Surrogate-model predictions

With ML-predicted r2SCAN, we obtain for antimony migration by the interstitial mechanism in Cu2O (space group Pn-3m) (cuprite, charge +5) a migration energy of 1.48 eV.